compound & space group & system & theory & diffusion energy barrier [eV] \\
\hline
SrTiO3 & Pnma & Sr migration by the vacancy mechanism, charge: 2, path: the easiest & ML-r²SCAN on a learned potential's paths & 3.67 \\
Mo₃In₈ & #12 & vacancy-mediated In self-diffusion, path: the easiest & ML-r²SCAN on a learned potential's paths & 0.69 \\
La3ScO6 & Ia-3 & O migration by the interstitial mechanism, charge: -2, path: the easiest & ML-r²SCAN on a learned potential's paths & 1.05 \\
cubic nickel oxide & - & Oᵢ diffusion, path: the easiest & ML-r²SCAN on a learned potential's paths & 1.00 \\
Ba3Cu2O & P-6m2 & O migration by the vacancy mechanism, path: the easiest & ML-r²SCAN on a learned potential's paths & 1.43 \\
HgTa₄O₁₁ & #46 & Oᵢ diffusion, ion charge: 1, path: the easiest & ML-HSE06 on a learned potential's paths & 1.16 \\
Fe₂₆Pt₃ & #166 & vacancy-mediated Pt self-diffusion, path: the easiest & ML-r²SCAN on a learned potential's paths & 2.00 \\
Ag₂B₂TeS₃ & #5 & vacancy-mediated Ag self-diffusion, ion charge: 1, path: the easiest & ML-r²SCAN on a learned potential's paths & 0.25 \\
Rb₄Zr₃Te₁₆ & #15 & vacancy-mediated Rb self-diffusion, ion charge: 2, path: the easiest & ML-r²SCAN on a learned potential's paths & 0.69 \\
TlCoPaS₃ & #63 & Sᵢ diffusion, path: the easiest & ML-r²SCAN on a learned potential's paths & 0.70 \\
CrTe & P-62m & Te migration by the vacancy mechanism, path: the easiest & ML-r²SCAN on a learned potential's paths & 0.98 \\
TlAlSb₂ & #115 & Alᵢ diffusion, ion charge: 3, path: the easiest & ML-HSE06 on a learned potential's paths & 0.75 \\
Mg₃TlMoP₃N₁₂ & #18 & vacancy-mediated Mg self-diffusion, ion charge: 2, path: the easiest & ML-HSE06 on a learned potential's paths & 1.68 \\
copper aluminum oxide (CuAlO₂) & #166 & vacancy-mediated Cu self-diffusion, ion charge: 1, path: the easiest & ML-HSE06 on a learned potential's paths & 1.05 \\
CsSrAsO₃ & #198 & vacancy-mediated O self-diffusion, ion charge: -2, path: the easiest & ML-HSE06 on a learned potential's paths & 0.44 \\
ordered CdTe₀.₇₅S₀.₂₅ & #215 & Sᵢ diffusion, path: the easiest & ML-HSE06 on a learned potential's paths & 0.61 \\